Output of a DFT surrogate for real and hypothetical materials

Calculations on monoclinic C6H6N6O3 in No. 11 with ML-r2SCAN yield a compression modulus of 15.1 GPa.
With ML-r2SCAN, we obtain for monoclinic SrCu2SiSe4 in No. 5 (remark: without LO-TO splitting) a maximum zone-center phonon frequency (no LO-TO splitting) of 433 1/cm.
With ML-r2SCAN, we obtain for amorphous Fe0.64Zr0.19Ga0.1Cr0.07 (remark: a learned potential made the glass) a volumetric mass density of 7.36 g cm⁻³.
With ML-r2SCAN, we obtain for amorphous W0.22Si0.21Te0.33Se0.24 (remark: a learned potential made the glass) a DC dielectric constant of 12.5.
With ML-r²SCAN with HSE06's shift, we obtain for amorphous La0.71Al0.29O1.5 (remark: a learned potential made the glass; this method failed a lab check) an estimated Tauc bandgap E_g of 5.26 eV.
Calculations on monoclinic Sr8RhGe2O14 in No. 5 with ML-r2SCAN yield a compression modulus of 95 GPa.
With ML-r²SCAN with HSE06's shift, we obtain for amorphous Ge0.84Si0.16O2 (remark: a learned potential made the glass; this method failed a lab check) an estimated Tauc bandgap E_g of 5.11 eV.
With ML-r²SCAN+rVV10 with HSE06 band edges, we obtain for the Ag (100)/single-layer GaSe junction (remark: this method failed a lab check) a Schottky barrier to the conduction band of 0.60 eV.
With ML-HSE06 with spin–orbit coupling, we obtain for In0.1875Al0.125Ga0.6875As/GaP on GaP(001) (remark: this method failed a lab check) a valence band offset ΔE_v (positive if lower in the second layer) of 0.73 eV.
With ML-r2SCAN, we obtain for amorphous Ta65La18Y17 oxide (remark: a learned potential made the glass) a DC dielectric constant of 19.6.
Calculations on monoclinic La5SbS6 in No. 12 with ML-HSE06 yield an estimated band-gap energy of 0.92 eV.
Calculations on Nb5N6 (10-10)/K2MgH4 (001) with ML-r²SCAN+rVV10 with HSE06 band edges (remark: this method failed a lab check) yield a Schottky barrier to the conduction band of 0.87 eV.
Calculations on the Al_Ca defect in hexagonal Ca3BN3 in No. 194 with ML-HSE06 (remark: further charges may be stable) yield a (+/0) defect level above the top of the valence band of 1.92 eV.
Calculations on YPd3 on AlP(001) with ML-r²SCAN with HSE06 band edges (remark: this method failed a lab check) yield a Schottky barrier to the conduction band of 0.64 eV.
With ML-HSE06, we obtain for Zn on Cd's site in Cu2CdSnOSe3 in Cm (remark: further charges may be stable) a (+/0) defect level above the top of the valence band of 0.01 eV.
With ML-r²SCAN+rVV10, we obtain for a (0001)-oriented trigonal CeSn2S6 surface in No. 162 a valence band maximum below the vacuum level of 7.02 eV.
Calculations on RuTe6I3 in R-3c (at 300 K) with ML-r²SCAN+rVV10 yield a phonon thermal conductivity of the isotopically pure crystal of 0.82 W/mK.
With ML-HSE06 with spin–orbit coupling, we obtain for the interface of Ga0.4375In0.5625As with ZnTe0.8125S0.1875 on a (001) GaAs substrate (remark: this method failed a lab check) a conduction band offset ΔE_c (positive if lower in the first layer) of 0.97 eV.
With ML-r²SCAN with HSE06 band edges, we obtain for the Zn_Ga defect in monoclinic Ga2O3 in No. 12 (remark: further charges may be stable) a (+/0) defect level above the top of the valence band of 0.64 eV.
With ML-HSE06 with spin–orbit coupling, we obtain for the interface of Cd0.9375Hg0.0625S with Mg0.8125Cd0.1875Se on a (001) Hg0.0625Cd0.9375S substrate (remark: this method failed a lab check) a valence band offset ΔE_v (positive if lower in the second layer) of 0.04 eV.
With ML-r2SCAN, we obtain for orthorhombic La5Pd2Sn in No. 64 a plasma frequency ω_p of 1.91 eV.
With ML-r2SCAN, we obtain for Be in Co at 650 K a grain boundary segregation free energy of -0.32 eV.
Calculations on a film of MgAu on GaN (000-1) with ML-r2SCAN yield an interface energy per unit area of 1.31 J/m^2.
With ML-r2SCAN, we obtain for a (001)-oriented monoclinic SrY3O2N2 surface in No. 12 an E_vac − E_F of 3.03 eV.
Calculations on amorphous Si78La22 oxide with ML-HSE06 (remark: a learned potential made the glass) yield an estimated band gap E_g including band-tail states of 5.83 eV.
With ML-r2SCAN, we obtain for trigonal Li5N4 in No. 164 an E_f of -0.43 eV atom⁻¹.
Calculations on amorphous Ga0.07As0.5Se0.04S0.39 with ML-r²SCAN+D3 (remark: a learned potential made the glass) yield a formation energy per atom (ΔE_f) of -0.10 eV atom⁻¹.
Calculations on amorphous Ta0.75Si0.25O2.375 with ML-r²SCAN+rVV10 (remark: a learned potential made the glass) yield a volumetric mass density of 6.18 g cm⁻³.
With ML-r²SCAN+rVV10, we obtain for amorphous Si0.66Al0.28Y0.06O1.83 (remark: a learned potential made the glass) a volumetric mass density of 2.56 g cm⁻³.
Calculations on monoclinic K4Nb4Al3GaO12F12 in No. 14 with ML-r2SCAN yield an E_f of -3.22 eV atom⁻¹.
With ML-r2SCAN, we obtain for crystalline TaTc in contact with amorphous ZrO2 (remark: a learned potential made the glass) an unrelaxed interfacial separation energy per unit area of 3.31 J/m^2.
With ML-r2SCAN, we obtain for tetragonal Mn3AlVGaPt2 in No. 139 a shear elastic modulus of 59 GPa.